# Predictions of a model fitted to DFT for known or invented materials

| formula | symmetry | case | theory | remark | result |
|---|---|---|---|---|---|
| amorphous Sr53Te47 oxynitride with 26% N | - | - | ML-HSE06 | a learned potential made the glass | predicted Eg including tail states 3.10 eV |
| Fe on 3C-SiC(001) | - | - | ML-r²SCAN | - | interfacial energy σ 3.92 J/m^2 |
| GaAs0.6875P0.3125–In0.6875Al0.125Ga0.1875As heterointerface on a (110) Ge substrate | - | - | ML-HSE06+SOC | this method failed a lab check | valence-band edge of the first layer above that of the second layer -0.34 eV |
| YPO4(100)/CuPd(110) interface | - | - | ML-r2SCAN+rVV10 with HSE06 band edges | - | n-SBH 4.00 eV |
| V2C | P-3m1, No. 164 | vanadium vacancy (Va_V) diffusion, path: the easiest | ML-r2SCAN on a learned potential's paths | - | Em 2.22 eV |
| W2Fe3Al2 | R3m, No. 160 | - | ML-r²SCAN | - | G-modulus 126 GPa |
| CoRhSb | Pnma | (210) surface | ML-RPBE | - | RPBE adsorption energy of O 0.62 eV |
| Be2SnSiP4 | I-4 | - | ML-r2SCAN+D4 | - | ΔEf -0.34 eV per atom |